crystal & space group & method & vibrational Helmholtz free energy at 50 K [meV per atom] \\
\hline
Sr$_6$Te$_7$As$_4$O$_7$ & I4/mmm, #139 & ML-r2SCAN meta-GGA & 33.5 \\
rubidium magnesium hydride (RbMgH$_3$) & R$\bar{3}$m, #166 & ML-r2SCAN meta-GGA & 108.0 \\
Ca3ZrIr2O9 & P63/mmc & ML-r2SCAN meta-GGA & 62.1 \\
CaAl$_4$Si$_3$O$_{13}$ & P6$_3$, #173 & ML-r2SCAN meta-GGA & 95.2 \\
Ca7Sc2Sn2O5 & P-3m1 & ML-r2SCAN meta-GGA & 43.1 \\
YMg2TiIO5 & P21 & ML-r2SCAN+U & 61.7 \\
MnV2O6 & C2/m & ML-r2SCAN+U & 73.5 \\
Ga$_2$Tl$_2$Sb$_2$O$_9$ & P4/n, #85 & ML-r2SCAN meta-GGA & 61.4 \\
RhGe$_2$ & Cmce, #64 & ML-r2SCAN meta-GGA & 29.3 \\
LuYO$_3$ & P6$_3$/mmc, #194 & ML-r2SCAN+rVV10 & 58.2 \\
InGa$_5$S$_8$ & Cc, #9 & ML-r2SCAN+rVV10 & 39.0 \\
Ba4Zr6F19 & I23 & ML-r2SCAN meta-GGA & 42.3 \\
nitrate of potash (KNO$_3$) & Pma2, #28 & ML-r2SCAN meta-GGA & 89.5 \\
Ba$_4$Sr$_2$Y$_3$I$_7$Cl$_{14}$ & P$\bar{1}$, #2 & ML-r2SCAN+rVV10 & 21.1 \\
BiIn$_3$Te$_6$ & Cm, #8 & ML-r2SCAN+rVV10 & 14.9 \\
BaHf$_2$In$_2$Te$_3$Ir$_2$ & Amm2, #38 & ML-r2SCAN meta-GGA & 18.6 \\
KCuZnGeTe$_4$ & I$\bar{4}$, #82 & ML-r2SCAN+rVV10 & 20.1 \\
Ag$_7$Cu & Fm$\bar{3}$m, #225 & ML-r2SCAN meta-GGA & 19.8 \\
Sr$_2$Lu$_2$TiNiO$_8$ & P$\bar{1}$, #2 & ML-r2SCAN meta-GGA & 57.0 \\
manganese(IV) chloride (MnCl$_4$) & I4$_1$/a, #88 & ML-r2SCAN+U & 34.5 \\
RbTmSiS$_4$ & P2$_1$2$_1$2$_1$, #19 & ML-r2SCAN+rVV10 & 40.9 \\
NaInS$_2$ & R$\bar{3}$m, #166 & ML-r2SCAN meta-GGA & 32.6 \\
Y$_2$MgS$_4$ & Fd$\bar{3}$m, #227 & ML-r2SCAN+rVV10 & 38.5 \\
In$_4$Ga$_3$BSe$_8$ & I4/mcm, #140 & ML-r2SCAN+rVV10 & 26.9 \\
Dy$_2$Hf$_6$In$_4$O$_{21}$ & I4mm, #107 & ML-r2SCAN meta-GGA & 61.7 \\
Ca12Cu4Te9Se2S3 & P2/c & ML-r2SCAN+rVV10 & 25.7 \\
Gd$_8$SeS$_7$O$_4$ & P2$_1$/c, #14 & ML-r2SCAN meta-GGA & 39.0 \\
Na$_6$SrSnAsP$_9$ & P2, #3 & ML-r2SCAN+rVV10 & 35.7 \\
MnTl$_6$W$_2$F$_{17}$ & R3m, #160 & ML-r2SCAN+U & 35.0 \\
trigonal MnScTeO6 & No. 163 & ML-r2SCAN+U & 71.5 \\
Rh$_5$NiS$_8$ & F$\bar{4}$3m, #216 & ML-r2SCAN meta-GGA & 44.0 \\
Na$_{14}$Sn$_2$O$_9$ & P$\bar{3}$, #147 & ML-r2SCAN+U & 44.9 \\